In place of calculations or measurements, all entries below give a machine-learned model's estimate of what the named method would yield. Some random noise has been added.

The relaxed separation energy per unit area obtained with ML-r2SCAN+rVV10 for an interface holding Cl at a dose of 7.1e14 cm^-2 between Zn(0001) and Ti-terminated Ti2AlC(0001) (211 MAX structure) (remark: this method has passed no lab check, and failed one on pairs that react) is about 0.4 J/m2.
For reference, the ML-r2SCAN best-site segregation energy (interface minus semiconductor interior) for B on the Si sublattice at the interface of Si(110) with an overlayer of La (remark: an idealized interface) is -1.0 eV.
Within the ML-HSE06 approximation, the binding energy (positive if they attract) (between neutral defects) for a Sc interstitial defect adjacent to a C substitutional on Si in zinc-blende SiGe (ordered alloy) takes the value about 0.65 eV.
Question: For the complex formed by a substitutional calcium atom and the hydrogen interstitial (Ca(Si)–H(i)) in diamond cubic silicon (Fd-3m), what is the binding energy for neutral pair from neutral constituents (> 0 is attractive) in ML-HSE06? Answer: about 2.1 eV.
The ML-r2SCAN result for the work of adhesion (energy per area to part the interface into relaxed surfaces, leaving the impurity where the energy is lower) of Ba(110)/Ni2Si(100) (Co2Si structure) with F at 11.6 atoms per nm² between film and substrate (remark: not checked against measurements) is about 1.9 J/m2.
This section concerns the Pt interstitial in the interfacial region of NbC/Si(100) (remark: an idealized interface), whose minimum segregation energy (interface minus semiconductor interior, at the most favourable site) in ML-r2SCAN is -2.75 eV.
Note that the ML-HSE06 pairing energy (energy cost of separating the pair) for neutral defects for a Zr interstitial adjacent to an O interstitial in zincblende indium(III) phosphide is 2.3 eV.
Here the complex binding energy (neutral defects, isolated defects minus complex) for the Zn(i)–Co(Zn) complex in zinc-blende ZnSe is given by ML-HSE06 as about 2.08 eV.
ML-HSE06 predicts the binding energy (positive if they attract) (between neutral defects) for a pair made of an Au substitutional and a Mg substitutional in silicon to be 1.1 eV.
Evaluating the segregation energy (minimum dopant energy over interface sites minus its energy within the semiconductor) for one Cu atom in an interstitial position placed at the B0.9Hf0.1O1.55-on-Si(100) interface (remark: an idealized interface; a learned potential made the glass) with ML-r2SCAN gives about 0.3 eV.
The table lists the ML-HSE06 pairing energy for neutral pair from neutral constituents (energy cost of separating the pair) for Ag on Ge's site next to interstitial Zn in zinc-blende SiGe (F-43m, an ordered alloy) as 2.24 eV.
The relaxed work of separation for Au(111) in contact with Re-terminated ReB2(0001) (rhenium diboride structure) across an interface containing 0.43 ML of Si (remark: this method has passed no lab check, and failed one on pairs that react), according to ML-r2SCAN+rVV10, is about 2.83 J/m2.
